Output of a DFT surrogate for known or invented materials (not calculations):

ML-r2SCAN+rVV10 with HSE06 band edges run on NiTe2/ML GaTe contact (remark: this method failed a lab check) finished: n-type SBH = 0.92 eV